Task: estimate the ML-HSE06+SOC result for Ge/GaAs0.75Sb0.25 on Ge(110) (remark: this method failed a lab check).
Answer: band offset CBM(GaAs₀.₇₅Sb₀.₂₅) − CBM(Ge) 0.05 eV

Task: estimate the ML-HSE06+SOC result for the Al₀.₄₃₇₅Ga₀.₅₆₂₅P₀.₆₈₇₅Sb₀.₃₁₂₅/germanium heterojunction on a (001) In₀.₃₁₂₅Al₀.₆₈₇₅As substrate (remark: this method failed a lab check).
Answer: band offset CBM(Ge) − CBM(Al₀.₄₃₇₅Ga₀.₅₆₂₅P₀.₆₈₇₅Sb₀.₃₁₂₅) -0.26 eV

Task: estimate the ML-HSE06+SOC result for the Al₀.₅Ga₀.₅N/Mg₀.₀₆₂₅Cd₀.₀₆₂₅Zn₀.₈₇₅O heterojunction on a (0001) GaN substrate (remark: this method failed a lab check).
Answer: band offset CBM(Mg₀.₀₆₂₅Cd₀.₀₆₂₅Zn₀.₈₇₅O) − CBM(Al₀.₅Ga₀.₅N) -1.07 eV

Task: estimate the ML-HSE06+SOC result for the In₀.₆₈₇₅Ga₀.₃₁₂₅As/In₀.₄₃₇₅Al₀.₅₆₂₅As₀.₇₅P₀.₂₅ heterojunction on a (001) InP substrate (remark: this method failed a lab check).
Answer: band offset CBM(In₀.₄₃₇₅Al₀.₅₆₂₅As₀.₇₅P₀.₂₅) − CBM(In₀.₆₈₇₅Ga₀.₃₁₂₅As) 0.82 eV

Task: estimate the ML-HSE06+SOC result for the InAs₀.₈₇₅Sb₀.₁₂₅/Al₀.₇₅Ga₀.₂₅Sb heterojunction on a (001) GaSb substrate (remark: this method failed a lab check).
Answer: band offset CBM(Al₀.₇₅Ga₀.₂₅Sb) − CBM(InAs₀.₈₇₅Sb₀.₁₂₅) 1.39 eV

Task: estimate the ML-HSE06+SOC result for the Hg₀.₁₈₇₅Mg₀.₈₁₂₅Te/CdSe₀.₃₇₅Te₀.₆₂₅ heterojunction on a (001) CdTe substrate (remark: this method failed a lab check).
Answer: band offset CBM(CdSe₀.₃₇₅Te₀.₆₂₅) − CBM(Hg₀.₁₈₇₅Mg₀.₈₁₂₅Te) -0.75 eV

Task: estimate the ML-HSE06+SOC result for the Cd₀.₃₁₂₅Mg₀.₆₈₇₅Te/CdSe₀.₁₂₅Te₀.₈₇₅ heterojunction on a (001) CdTe substrate (remark: this method failed a lab check).
Answer: band offset CBM(CdSe₀.₁₂₅Te₀.₈₇₅) − CBM(Cd₀.₃₁₂₅Mg₀.₆₈₇₅Te) -0.79 eV

Q: What does ML-HSE06+SOC give for AlN0.875P0.125/GaAs on GaAs(001) (remark: this method failed a lab check)?
A: The band offset CBM(GaAs) − CBM(AlN₀.₈₇₅P₀.₁₂₅) is -0.77 eV.

Q: What does ML-HSE06+SOC give for the AlAs₀.₄₃₇₅Sb₀.₅₆₂₅/In₀.₄₃₇₅Al₀.₅₆₂₅As heterojunction on a (001) InP substrate (remark: this method failed a lab check)?
A: The band offset CBM(In₀.₄₃₇₅Al₀.₅₆₂₅As) − CBM(AlAs₀.₄₃₇₅Sb₀.₅₆₂₅) is -0.32 eV.

Task: estimate the ML-HSE06+SOC result for the Si₀.₉₃₇₅Ge₀.₀₆₂₅/Si₀.₉₀₆₂₅Ge₀.₀₉₃₇₅ heterojunction on a (001) Ge substrate (remark: this method failed a lab check).
Answer: band offset CBM(Si₀.₉₀₆₂₅Ge₀.₀₉₃₇₅) − CBM(Si₀.₉₃₇₅Ge₀.₀₆₂₅) 0.03 eV

Task: estimate the ML-HSE06+SOC result for ZnSe0.8125Te0.1875/Al0.875Ga0.125P0.6875Sb0.3125 on Zn0.52Cd0.48Se(110) (remark: this method failed a lab check).
Answer: band offset CBM(Al₀.₈₇₅Ga₀.₁₂₅P₀.₆₈₇₅Sb₀.₃₁₂₅) − CBM(ZnSe₀.₈₁₂₅Te₀.₁₈₇₅) 0.20 eV

Q: What does ML-HSE06+SOC give for the In₀.₂₅Ga₀.₇₅Sb/In₀.₂₅Al₀.₅₆₂₅Ga₀.₁₈₇₅As₀.₂₅Sb₀.₇₅ heterojunction on a (001) InAs substrate (remark: this method failed a lab check)?
A: The band offset CBM(In₀.₂₅Al₀.₅₆₂₅Ga₀.₁₈₇₅As₀.₂₅Sb₀.₇₅) − CBM(In₀.₂₅Ga₀.₇₅Sb) is 0.32 eV.

Q: What does ML-HSE06+SOC give for the Zn₀.₇₅Mg₀.₂₅Se/indium phosphide heterojunction on a (001) MgS₀.₃₁₂₅Se₀.₆₈₇₅ substrate (remark: this method failed a lab check)?
A: The band offset CBM(InP) − CBM(Zn₀.₇₅Mg₀.₂₅Se) is -0.37 eV.

Task: estimate the ML-HSE06+SOC result for the In₀.₈₇₅Ga₀.₁₂₅As/In₀.₄₃₇₅Al₀.₁₈₇₅Ga₀.₃₇₅As₀.₆₈₇₅Sb₀.₃₁₂₅ heterojunction on a (001) In₀.₈₇₅Al₀.₁₂₅As substrate (remark: this method failed a lab check).
Answer: band offset CBM(In₀.₄₃₇₅Al₀.₁₈₇₅Ga₀.₃₇₅As₀.₆₈₇₅Sb₀.₃₁₂₅) − CBM(In₀.₈₇₅Ga₀.₁₂₅As) 0.44 eV

Q: What does ML-HSE06+SOC give for the silicon/Si₀.₇₈₁₂₅Ge₀.₁₈₇₅Sn₀.₀₃₁₂₅ heterojunction on a (001) Ge substrate (remark: this method failed a lab check)?
A: The band offset CBM(Si₀.₇₈₁₂₅Ge₀.₁₈₇₅Sn₀.₀₃₁₂₅) − CBM(Si) is 0.22 eV.

Task: estimate the ML-HSE06+SOC result for the GaAs₀.₈₇₅Sb₀.₁₂₅/Al₀.₄₃₇₅Ga₀.₅₆₂₅As₀.₇₅Sb₀.₂₅ heterojunction on a (001) GaAs substrate (remark: this method failed a lab check).
Answer: band offset CBM(Al₀.₄₃₇₅Ga₀.₅₆₂₅As₀.₇₅Sb₀.₂₅) − CBM(GaAs₀.₈₇₅Sb₀.₁₂₅) 0.37 eV

Q: What does ML-HSE06+SOC give for the Zn₀.₄₃₇₅Cd₀.₅₆₂₅Se/magnesium selenide heterojunction on a (001) Zn₀.₅Cd₀.₅Se substrate (remark: this method failed a lab check)?
A: The band offset CBM(MgSe) − CBM(Zn₀.₄₃₇₅Cd₀.₅₆₂₅Se) is 0.99 eV.

Q: What does ML-HSE06+SOC give for the Si₀.₈₇₅Ge₀.₁₂₅/Si₀.₆₂₅Ge₀.₃₇₅ heterojunction on a (001) InP substrate (remark: this method failed a lab check)?
A: The band offset CBM(Si₀.₆₂₅Ge₀.₃₇₅) − CBM(Si₀.₈₇₅Ge₀.₁₂₅) is 0.16 eV.

Q: What does ML-HSE06+SOC give for In0.375Ga0.625P0.8125Sb0.1875/In0.875Ga0.125As0.5P0.5 on InP(001) (remark: this method failed a lab check)?
A: The band offset CBM(In₀.₈₇₅Ga₀.₁₂₅As₀.₅P₀.₅) − CBM(In₀.₃₇₅Ga₀.₆₂₅P₀.₈₁₂₅Sb₀.₁₈₇₅) is -0.38 eV.

Task: estimate the ML-HSE06+SOC result for the In₀.₁₈₇₅Al₀.₃₁₂₅Ga₀.₅Sb/Al₀.₆₈₇₅Ga₀.₃₁₂₅As₀.₅Sb₀.₅ heterojunction on a (001) GaSb substrate (remark: this method failed a lab check).
Answer: band offset CBM(Al₀.₆₈₇₅Ga₀.₃₁₂₅As₀.₅Sb₀.₅) − CBM(In₀.₁₈₇₅Al₀.₃₁₂₅Ga₀.₅Sb) -0.08 eV

Q: What does ML-HSE06+SOC give for the In₀.₁₈₇₅Al₀.₁₂₅Ga₀.₆₈₇₅N/Al₀.₃₁₂₅Ga₀.₆₈₇₅N heterojunction on a (0001) Al₀.₂₅Ga₀.₇₅N substrate (remark: this method failed a lab check)?
A: The band offset CBM(Al₀.₃₁₂₅Ga₀.₆₈₇₅N) − CBM(In₀.₁₈₇₅Al₀.₁₂₅Ga₀.₆₈₇₅N) is 0.76 eV.

Task: estimate the ML-HSE06+SOC result for the MgS₀.₄₃₇₅Se₀.₃₁₂₅Te₀.₂₅/In₀.₅Al₀.₃₇₅Ga₀.₁₂₅As heterojunction on a (001) In₀.₇₅Ga₀.₂₅As substrate (remark: this method failed a lab check).
Answer: band offset CBM(In₀.₅Al₀.₃₇₅Ga₀.₁₂₅As) − CBM(MgS₀.₄₃₇₅Se₀.₃₁₂₅Te₀.₂₅) -0.81 eV

Task: estimate the ML-HSE06+SOC result for the In₀.₃₁₂₅Ga₀.₆₈₇₅As/In₀.₀₆₂₅Al₀.₀₆₂₅Ga₀.₈₇₅As heterojunction on a (001) GaAs substrate (remark: this method failed a lab check).
Answer: band offset CBM(In₀.₀₆₂₅Al₀.₀₆₂₅Ga₀.₈₇₅As) − CBM(In₀.₃₁₂₅Ga₀.₆₈₇₅As) 0.26 eV

Task: estimate the ML-HSE06+SOC result for the gallium arsenide/Zn₀.₆₈₇₅Cd₀.₃₁₂₅S heterojunction on a (001) Si₀.₇₅Ge₀.₂₅ substrate (remark: this method failed a lab check).
Answer: band offset CBM(Zn₀.₆₈₇₅Cd₀.₃₁₂₅S) − CBM(GaAs) -0.15 eV